Surrogate-model predictions

monoclinic HfO2, nearest-neighbour configuration of Fe at a site normally held by Hf and one As atom in place of a host O atom / ML-HSE06 / pair binding energy at total charge -2: 0.55 eV
quartz (SiO2) (P3221), Cu_i-Na_i complex / estimated HSE06 / complex binding energy, Cu_i(-1) + Na_i(+1) → Cu_i–Na_i(0): 1.8 eV
wurtzite AlN, substitutional Be on the Al sublattice paired with Fe on the Al site / ML-predicted HSE06 / binding energy (positive if they attract) (Fermi level at the valence band's top): 0.14 eV
bixbyite In2O3 (Ia-3), nearest-neighbour configuration of Zn substituting for In and interstitial Na / estimated HSE06 / binding energy in the neutral charge state: 2.56 eV
zinc-blende InP, 1NN complex of a single Si atom replacing In with Hf occupying one In site / ML-estimated HSE06 / complex binding energy for total charge +2: -0.3 eV
germanium, Ru-on-Ge substitution as a nearest neighbour of Te on the Ge sublattice / ML-estimated HSE06 / binding energy (positive if they attract) (Ru_Ge(0) + Te_Ge(+2) + e⁻ → Ru_Ge–Te_Ge(+1)): 0.74 eV
rhombohedral perovskite LaAlO3, In_Al-Sr_Al complex / ML-predicted HSE06 / binding energy of the +3 complex: -0.1 eV
monoclinic ZrO2, interstitial vanadium adjacent to O-site Cl / estimated HSE06 / binding energy E_b for Cl_O× + vanadium_i′ ⇌ (Cl_O–vanadium_i)′ (positive if bound): 0.68 eV